Surrogate-model predictions for materials that may not exist (not simulated directly):

| crystal | symmetry | functional | hole mass [m_e] |
|---|---|---|---|
| rhombohedral NaLiPb2Cl6 | R3 | ML-r2SCAN+rVV10 | 2.46 |
| SrAu2F12 | P1 | ML-r2SCAN+rVV10 | 10.8 |
| monoclinic bismuth pentafluoride (BiF5) | C2/c | ML-r2SCAN+rVV10 | 15.5 |
| monoclinic Sr2ScPaO6 | P21/c | ML-r2SCAN | 2.35 |
| tetragonal GeTiON2 | I4mm | ML-r2SCAN | 0.90 |
| monoclinic AgHgVO4 | P21/c | ML-r2SCAN | 3.3 |
| triclinic KBe3GaS5 | P1 | ML-r2SCAN | 1.36 |
| monoclinic Ba2WF8 | C2/m | ML-r2SCAN+U | 24.0 |
| triclinic C6H10N4O4 | P-1 | ML-r2SCAN+rVV10 | 7.9 |
| orthorhombic CsNaNiP2 | Cmcm | ML-r2SCAN | 1.24 |
| monoclinic V2Cl3F | C2/m | ML-r2SCAN+U | 17.5 |
| monoclinic TlMgVCl6 | C2 | ML-r2SCAN+U+rVV10 | 3.03 |
| monoclinic Hf3O5(O2) | P21/m | ML-r2SCAN+rVV10 | 2.36 |
| Na4Pu3Cu3W2Cl30 | Pm | ML-r2SCAN+rVV10 | 10.2 |
| K2Cd3F8 | C2/m | ML-r2SCAN | 9.7 |
| trigonal HfGeCl6 | P-31c | ML-r2SCAN+rVV10 | 3.7 |